Estimates, from a fitted model

# ML-estimated band gap E_g [electron volts]; ML-estimated hardness [GPa]; ML-estimated Hill shear modulus [GPa]; ML-estimated average atomic volume [Å^3]; ML-estimated optical dielectric constant
Eu2AsI = 1.39, 1.9, 20, 34, 6.8
Eu0.8Ba0.2O = 1.20, 5.3, 51, 17.7, 6.8
CdCa2N2 = 1.47, 5.1, 47, 17.1, 6.1
SnCdS2 = 1.70, 1.1, 19, 23, 9.2
Bi2O2.92S0.08 = 2.88, 2.9, 28, 16.6, 6.0
Zn0.96Hg0.04Se = 2.33, 1.4, 28, 23, 6.1
Na0.98Cs0.02HF2 = 10.37, 0.66, 12, 12.2, 1.64
CuInS0.99Se1.01 = 1.23, 2.4, 24, 23, 7.6
S3Cl2O0.97H0.03 = 2.80, 0.9, 5.3, 25, 3.87
cubic TaKS3 (space group Pm-3m) = 1.17, 2.2, 31, 23, 8.1
orthorhombic Na2Sn0.2Sb0.8Au (space group Cmcm) = 0.77, 1.6, 14, 26, 14.5
Ba2SbAlSe5 = 2.07, 2.2, 20, 29, 6.5
Ti3ZnFeNiO9 = 1.81, 7.9, 70, 10.5, 5.1
CrMgAsO5 = 3.08, 9, 65, 11.5, 3.36
Ag4TlS3 = 1.11, 0.52, 11, 21, 8.7
Te0.85Se0.15 = 0.52, 0.8, 15, 33, 21.9